Values estimated by a neural network for materials that may not exist (not simulated directly).

ML-r²SCAN run on SiVTb4 (P1) (remark: 4f levels left out) finished: predicted band gap E_g = 0.00 eV
ML-r²SCAN run on RuMg2Sc3 (P4/mmm), (101) surface finished: work function φ = 3.33 eV
ML-r²SCAN+U run on Pd4SrF12 (P21/m) finished: predicted band gap E_g = 0.45 eV
ML-r²SCAN+rVV10 run on cubic BeSe (110)/trigonal CaCd2P2 (0001) junction (remark: this method failed a lab check) finished: work of separation = 0.38 J/m^2
ML-r²SCAN+rVV10 run on SnMgTe (P213), paired Sn-on-Te and Te-on-Sn antisites, charge: 0 finished: energy cost of swapping two nearby atoms = 1.62 eV
ML-rev-vdW-DF2 run on Ba5OS4 (I4) finished: ΔE_f = -2.30 eV atom⁻¹
ML-r²SCAN run on non-crystalline Mo64Ta20W16 (remark: a learned potential made the glass) finished: energy of formation from the elements = 0.29 eV atom⁻¹
ML-HSE run on Au5Pt6V (Cmmm) finished: predicted band gap E_g = 0.00 eV
ML-r²SCAN on a learned potential's paths run on Ho3ReB7 (Cmcm), B migration by the interstitial mechanism, path: the easiest finished: diffusion barrier = 0.30 eV
ML-r²SCAN with HSE06's shift run on glassy Si0.96Ge0.04O0.528N0.981 (remark: a learned potential made the glass; this method failed a lab check) finished: predicted optical gap E_opt from Tauc extrapolation = 4.67 eV
ML-r²SCAN run on amorphous SiO2/HfO2 with an oxide layer of 75% Cs and 25% La (remark: a learned potential made the glass; this method failed a lab check; the HfO2 is largely crystalline) finished: threshold-voltage change (ΔV_TH) = -1.866 V
ML-r²SCAN run on RuBaSbO6 (P312) finished: bulk modulus B_0 = 99 GPa
ML-r²SCAN with hybrid band edges run on GaN channel with a Zr0.6Sc0.4O1.1N0.47 dielectric (remark: a learned potential made the glass; this method failed a lab check) finished: conduction band discontinuity (Zr0.6Sc0.4O1.1N0.47 minus GaN) = 0.80 eV
ML-r²SCAN run on YNb3As6O24 (R3) finished: clamped-ion dielectric permittivity ε(∞) = 3.38
ML-r²SCAN+rVV10 run on C19H24N4Se3 (P1) finished: predicted band gap E_g = 2.14 eV
ML-r²SCAN run on W2Sc2CN3 (P4/mmm) finished: ΔE_f = -1.13 eV atom⁻¹
ML-r²SCAN run on Ga2SrBa2O6 (P-31m) finished: direction-averaged phonon thermal conductivity of the isotopically pure crystal at 300 K from the Boltzmann transport equation with r2SCAN = 1.69 W/(m K)
ML-r²SCAN+rVV10 run on Fm-3m BaS(100) on I4/m Ti5Se4(110) (remark: this method failed a lab check) finished: work of separation = 0.65 J/m^2
ML-r²SCAN run on ordered YGa0.5Al0.5 (Fm-3m), (331) surface finished: work function φ = 3.47 eV
ML-r²SCAN run on Ga4RhIrSi2 (P-6m2) finished: ΔE_f = -0.40 eV atom⁻¹
ML-r²SCAN run on glassy Co46B54 (remark: a learned potential made the glass; the modulus is about 15% above a fully relaxed glass's) finished: Young modulus = 233 GPa
ML-PBE0 run on WSc2O6 (P21212) (remark: without LO-TO splitting) finished: maximum zone-center phonon frequency (no LO-TO splitting) = 889 cm⁻¹
ML-r²SCAN run on Tc5Mo3Zr4 (P-6m2) finished: predicted band gap E_g = 0.00 eV
ML-HSE06 on a learned potential's paths run on MgZnTe2 (R3m), Mg migration by the interstitial mechanism, charge: 2, path: the easiest finished: diffusion barrier = 0.58 eV
ML-r²SCAN+rVV10 run on BaW2O7 (P-1) finished: shear modulus = 36.7 GPa
ML-r²SCAN run on Cu2TmGe2 (I4/mmm), (103) surface finished: energy of adsorption of H2O (r²SCAN meta-GGA) = -0.90 eV
ML-r²SCAN and r²SCAN+rVV10 run on TlPS4 (I-4) finished: static ε_r = 12.0
ML-HSE run on Rb2Zn(H2P2O7)2·2H2O (P-1), O(i) center (remark: further charges may be stable) finished: (+1/0) charge transition level above the VBM = 1.88 eV
ML-r²SCAN with HSE06 band edges run on ZnO (10-10)/ZrIr2 interface (remark: this method failed a lab check) finished: n-type Schottky barrier height = -0.27 eV
ML-r²SCAN+rVV10 with HSE06 band edges run on RbS (101) (Immm) covered by monoclinic NiPS3 (001) finished: valence-band offset (NiPS3 minus RbS) = -1.68 eV
ML-r²SCAN run on Zn2Pt4TaIn (P4/mmm), (113) surface finished: specific surface energy = 1.49 J/m^2
ML-r²SCAN run on Ti2Pd on InP(110) finished: interface energy = -0.30 J/m^2